rhombohedral V₃Si₂Ge₃Mo₈ (112̄0) (space group R3m, rhombohedral)
functional: ML-PBEsol
E_surf: 2.63 J/m²

orthorhombic Mg₂SrO₃ (010) (space group Cmc2₁, orthorhombic)
functional: ML-r2SCAN
E_surf: 1.14 J/m²

triclinic Mo₆Y₃₅LuO₇₂ (110) (space group P1, triclinic)
functional: ML-r2SCAN
E_surf: 1.05 J/m²

hexagonal Mo₂Zr₁₅Mg₃ (101̄2) (space group P6/mmm, hexagonal)
functional: ML-r2SCAN
E_surf: 1.71 J/m²

monoclinic BiCa₄Ba₁₂As₃Te₁₀ (001) (space group Pm, monoclinic)
functional: ML-r2SCAN+rVV10
E_surf: 0.52 J/m²

Ba2IrAl (space group R3m), (10-14) surface
functional: ML-r2SCAN
E_surf: 0.42 J/m²

cubic Cr₂ZnS₄ (100) (space group Fd3̄m, cubic)
functional: ML-r2SCAN
E_surf: 0.88 J/m²

Mg3ZnAl8Sn4N16 (space group I-4m2), (100) surface
functional: ML-r2SCAN
E_surf: 2.27 J/m²